# Predictions of a model fitted to DFT for materials that may not exist (not calculations)

I-42m Cu2WS4(001)/I-42d CuGaS2(101) heterointerface | ML-r2SCAN+rVV10 with HSE06 band edges | VBO (film − the substrate) -0.90 eV